{"formula": "Ni9Ga8Cd6ScAc3", "sg": "P1, No. 1", "case": "(211) surface plane", "xc": "an ML model of the study of adsorption in HSE06 (starting from r2SCAN's structures)", "ΔE_ads(CO) at the HSE06 level [eV]": -1.89}
{"formula": "Ba5Pt3", "sg": "I4/mcm", "case": "(110) surface", "xc": "ML-RPBE", "E_ads(O) from RPBE [eV]": -1.71}
{"formula": "GaGe7S14", "sg": "P6322, No. 182", "case": "(0001) surface plane", "xc": "ML-RPBE", "adsorption energy of OH calculated with the RPBE functional [eV]": 0.65}
{"formula": "ScMnMgO4", "sg": "P4122, No. 91", "case": "(111) surface plane", "xc": "ML-RPBE", "E_ads(O) from RPBE [eV]": 1.16}
{"formula": "Co4VGe3", "sg": "I4/mcm, No. 140", "case": "(101) surface plane", "xc": "ML-RPBE", "E_ads(N) from RPBE [eV]": -0.60}
{"formula": "MgTi3N4", "sg": "R-3m", "case": "(11-23) surface", "xc": "an ML model of the study of adsorption in HSE06 (starting from r2SCAN's structures)", "HSE06 ΔE_ads(Cl) [eV]": -1.66}
{"formula": "Zn3GaAl12", "sg": "P4/mmm", "case": "(001) surface", "xc": "ML-RPBE", "E_ads(N) from RPBE [eV]": -0.42}
{"formula": "Ru5TaCa2B2", "sg": "P4/mbm, No. 127", "case": "(110) surface plane", "xc": "ML-BEEF-vdW, on RPBE's structures", "energy of adsorption Ead of hydrogen at the BEEF-vdW level [eV]": -0.91}
{"formula": "NbC", "sg": "P63/mmc, No. 194", "case": "(20-21) surface plane", "xc": "ML-r2SCAN", "O adsorption energy (r2SCAN) [eV]": -1.91}
{"formula": "Zn3Cu2", "sg": "P-3m1, No. 164", "case": "(0001) surface plane", "xc": "ML-BEEF-vdW, on RPBE's structures", "BEEF-vdW adsorption energy of OH [eV]": -0.25}
{"formula": "VNiSi", "sg": "I41md", "case": "(112) surface", "xc": "ML-RPBE", "E_ads(S) from RPBE [eV]": -2.00}
{"formula": "Ni5Ge12", "sg": "P4/mmm, No. 123", "case": "(001) surface plane", "xc": "an ML model of the study of adsorption in HSE06+D4 (starting from r2SCAN's structures)", "hydrogen adsorption energy E_ads at the HSE06-D4 level [eV]": 0.20}
{"formula": "GaIn8ScZr3Hf3", "sg": "R3, No. 146", "case": "(11-20) surface plane", "xc": "ML-r2SCAN", "ΔE_CO* (r2SCAN) [eV]": -2.35}
{"formula": "Tl2Pd3Se2", "sg": "R-3m, No. 166", "case": "(10-10) surface plane", "xc": "ML-RPBE", "E_ads(O) from RPBE [eV]": 1.70}
{"formula": "B2 BeNi", "case": "(110) surface plane", "xc": "an ML model of the study of adsorption in HSE06+D4 (starting from r2SCAN's structures)", "ΔE_ads(CO) at the HSE06-D4 level [eV]": -2.02}
{"formula": "HgTi2Gd", "sg": "Pmma, No. 51", "case": "(001) surface plane", "xc": "ML-BEEF-vdW, on RPBE's structures", "BEEF-vdW adsorption energy of OH [eV]": -1.86}
{"formula": "Co7Tm2B3", "sg": "P6/mmm, No. 191", "case": "(0001) surface plane", "xc": "ML-RPBE", "adsorption energy of CO calculated with the RPBE functional [eV]": -2.04}
{"formula": "MgYN2", "sg": "R-3m, No. 166", "case": "(10-14) surface plane", "xc": "ML-RPBE", "E_ads(H) from RPBE [eV]": -1.41}
{"formula": "La12AlGe8In3", "sg": "Amm2, No. 38", "case": "(100) surface plane", "xc": "ML-RPBE", "E_ads(N) from RPBE [eV]": -1.33}
{"formula": "AlMn6Ge", "sg": "Pmmm, No. 47", "case": "(111) surface plane", "xc": "ML-r2SCAN", "H adsorption energy (r2SCAN) [eV]": -0.78}
{"formula": "Na5KI6", "sg": "C2/m, No. 12", "case": "(20-3) surface plane", "xc": "an ML model of the study of adsorption in HSE06 (starting from r2SCAN+rVV10's structures)", "ΔE_ads(CO) at the HSE06 level [eV]": -0.15}
{"formula": "InBi2Te4", "sg": "R-3m, No. 166", "case": "(0001) surface plane", "xc": "ML-RPBE", "E_ads(H) from RPBE [eV]": 0.81}
{"formula": "Ga2AsP", "sg": "P-4m2, No. 115", "case": "(112) surface plane", "xc": "ML-BEEF-vdW, on RPBE's structures", "energy of adsorption Ead of hydrogen at the BEEF-vdW level [eV]": 0.48}
{"formula": "Na2ZnPtGe2O8", "sg": "P212121", "case": "(010) surface", "xc": "an ML model of the study of adsorption in HSE06+D4 (starting from r2SCAN's structures)", "ΔE_ads(H2O) at the HSE06-D4 level [eV]": -1.55}
{"formula": "SmLaO3", "sg": "P-3m1, No. 164", "case": "(0001) surface plane", "xc": "an ML model of the study of adsorption in HSE06 (starting from r2SCAN's structures)", "HSE06 ΔE_ads(H) [eV]": 1.33}
{"formula": "Fe", "sg": "Im-3m, No. 229", "case": "(110) surface plane", "xc": "ML-RPBE", "E_ads(H) from RPBE [eV]": -0.57}
{"formula": "Fe6GeSi", "sg": "P-6m2", "case": "(0001) surface", "xc": "ML-r2SCAN", "H adsorption energy (r2SCAN) [eV]": -0.85}
{"formula": "Al2CdSr7", "sg": "I4/mmm, No. 139", "case": "(001) surface plane", "xc": "ML-BEEF-vdW, on RPBE's structures", "energy of adsorption Ead of hydrogen at the BEEF-vdW level [eV]": -0.53}
{"formula": "MgBaSnTeZrO8", "sg": "P21, No. 4", "case": "(101) surface plane", "xc": "ML-RPBE", "E_ads(O) from RPBE [eV]": 1.98}
{"formula": "Al2TlAs3", "sg": "Cc, No. 9", "case": "(010) surface plane", "xc": "an ML model of the study of adsorption in HSE06+D4 (starting from r2SCAN's structures)", "oxygen adsorption energy E_ads at the HSE06-D4 level [eV]": 0.15}
{"formula": "Co7Pr2B3", "sg": "P6/mmm, No. 191", "case": "(10-13) surface plane", "xc": "ML-RPBE", "E_ads(H) from RPBE [eV]": -0.80}
{"formula": "Ta6Ga8Cu14NiAu7", "sg": "Pm-3", "case": "(210) surface", "xc": "ML-RPBE", "E_ads(C) from RPBE [eV]": 2.09}